Formula & Method & Remark & Predicted optical gap E_opt from Tauc extrapolation [eV] \\
\hline
melt-quenched amorphous Al₃₁Ba₈Si₅.₃O₃₆.₈N₁₈.₉ & ML-r2SCAN with HSE06's shift & a learned potential made the glass; this method failed a lab check & 4.39 \\
amorphous Ni73Mg27 oxynitride with 46% N & ML-r2SCAN with HSE06's shift & a learned potential made the glass; this method failed a lab check & 2.88 \\
melt-quenched amorphous K-Mg-Hf-O (cation ratio K:Mg:Hf = 60:29:11) & ML-r2SCAN with HSE06's shift & a learned potential made the glass; this method failed a lab check & 3.74 \\
amorphous Sc34La29Te21Al16 oxynitride with 65% N & ML-r2SCAN with HSE06's shift & a learned potential made the glass; this method failed a lab check & 2.78 \\
melt-quenched amorphous Y₄₀.₇Al₄.₅O₂₈.₅N₂₆.₃ & ML-r2SCAN with HSE06's shift & a learned potential made the glass; this method failed a lab check & 3.05 \\
melt-quenched amorphous Hf-Zr-La-O (cation ratio Hf:Zr:La = 45:31:24) & ML-r2SCAN with HSE06's shift & a learned potential made the glass; this method failed a lab check & 5.31 \\
melt-quenched amorphous B₃₆.₇Ge₅O₄₄.₉N₁₃.₄ & ML-r2SCAN with HSE06's shift & a learned potential made the glass; this method failed a lab check & 5.15 \\
melt-quenched amorphous germanium-arsenic-selenium (14 at.% Ge, 17 at.% As and 69 at.% Se) & ML-r2SCAN with HSE06's shift & a learned potential made the glass; this method failed a lab check & 1.72 \\
melt-quenched amorphous Si-Ba-Y-B-O (cation ratio Si:Ba:Y:B = 57:17:17:9) & ML-r2SCAN with HSE06's shift & a learned potential made the glass; this method failed a lab check & 6.47 \\
melt-quenched amorphous Si₂₀.₃Al₉.₄Zr₆.₅O₅₆.₂N₇.₇ & ML-r2SCAN with HSE06's shift & a learned potential made the glass; this method failed a lab check & 4.83 \\
amorphous Hf72Sc15Zr9Y4 oxynitride with 13% N & ML-r2SCAN with HSE06's shift & a learned potential made the glass; this method failed a lab check & 4.12 \\
melt-quenched amorphous germanium-silicon-tellurium-selenium (15 at.% Ge, 16 at.% Si, 35 at.% Te and 34 at.% Se) & ML-r2SCAN with HSE06's shift & a learned potential made the glass; this method failed a lab check & 1.02 \\